Q: What does ML-r²SCAN+rVV10 shifted to the HSE06 gap give for Ga₂CdSi₂Ge₂AsP₃ in P1̄?
A: The refractive index n (λ → ∞) is 3.36.

Task: estimate the ML-r²SCAN+rVV10 result for amorphous Si34Al33K23Ca10 oxide (remark: a learned potential made the glass).
Answer: bond length averaged over all bonds 2.180 Å

Task: estimate the ML-r²SCAN result for Mo₄VZr₃ in Pbam.
Answer: density ρ 8.29 g/cm³

Q: What does ML-r²SCAN give for MgRhCuIn in Pmmm?
A: The B/G is 3.11.

Q: What does ML-r²SCAN give for Nb6Ta5Os in Immm?
A: The Fermi-level DOS including spin-orbit effects is 1.05 per eV per atom.

Task: estimate the ML-r²SCAN+rVV10 result for YCaBaKTe₄ in P2/m.
Answer: density-of-states mass m_d* for holes 0.87 m₀

Task: estimate the ML-r²SCAN+rVV10 result for LuSrO in C2/m.
Answer: solar absorptance of an opaque sample 49.5 %

Task: estimate the ML-r²SCAN result for CsAcB₂MoO₈ in R3.
Answer: absolute value of the hydrostatic piezoelectric charge coefficient 1.58 pC/N

Q: What does ML-r²SCAN give for Mg3RhPt2Sn3 in Cm?
A: The daylight transmittance of a 10 nm film is 36.7 %.

Task: estimate the ML-r²SCAN result for hardystonite (ZnCa₂Si₂O₇) (at 300 K).
Answer: phonon frequency at which cumulative κ_lat reaches 90% of the total 314 1/cm

Q: What does ML-r²SCAN give for MgAl2Sc in P4/mmm?
A: The √⟨v_F²⟩ is 7.41 ×10⁵ m/s.

Q: What does ML-r²SCAN give for CrSn₂Pd₅ in Pbam?
A: The ρλ along the most favorable axis is 20.0 ×10⁻¹⁶ Ω m².

Task: estimate the ML-r²SCAN result for a neutral B vacancy in RuB2 in P63/mmc (B-rich).
Answer: unrelaxed defect formation energy 0.82 eV

Task: estimate the ML-r²SCAN+rVV10 result for HgRb₂GeTe₄ in I4̄2m.
Answer: ΔE(VB1–VB2) 0.003 eV

Task: estimate the ML-r²SCAN result for Rh₂NiMn in P4/mmm.
Answer: unscreened intraband plasma energy 5.48 eV

Q: What does ML-r²SCAN+rVV10 give for C₁₃H₁₉Pb₃O₅ in P2₁?
A: The density-of-states mass m_d* for holes is 5.1 m₀.

Task: estimate the ML-r²SCAN result for BaPr2MgO5 in I4/mcm.
Answer: phonon free energy F_ph(298 K) 15 meV/atom

Task: estimate the ML-r²SCAN+U shifted to the HSE06 gap result for ZnMnO3 in R-3.
Answer: real part of the refractive index at 589 nm with the electric field perpendicular to c 2.60

Task: estimate the ML-r²SCAN+rVV10 shifted to the HSE06 gap result for BaNaP in Pnma.
Answer: threshold energy for direct absorption of 10 per micrometer 2.40 eV

Task: estimate the ML-r²SCAN+rVV10 result for C2 BaTi2O5(10-1) on R-3m BaSiF6(11-20).
Answer: potential step due to the interface dipole 0.15 eV

Q: What does ML-r²SCAN shifted to the HSE06 gap give for Ga₄Al₂Sr₄Ge₂O₁₇ in P2₁?
A: The Abbe number is 52.3.

Q: What does ML-r²SCAN give for Cu6SiWS8 in P63mc?
A: The α_e is 50.3 Å³ per formula unit.

Task: estimate the ML-r²SCAN result for Ni₆Fe₆Al₃Mg₂Hf₄ in Amm2 (remark: probably metallic, and in good metals electrons carry most of the heat).
Answer: theoretical minimum κ_L 1.05 W/m·K

Q: What does ML-r²SCAN give for BaGeC₃ in P6₃/mmc?
A: The V/N is 17.9 A^3/atom.